Surrogate-model predictions

Task: estimate the estimated HSE06 result for S at a C site next to S on the C site in 4H-SiC.
Answer: charge-conserving binding energy for S_C(0) + S_C(0) → S_C–S_C(0) 0.27 eV